Learned estimates of DFT results.

amorphous Hf39Ge35Ti21Si5 oxide
functional: ML-r²SCAN
remark: a learned potential made the glass
εs: 14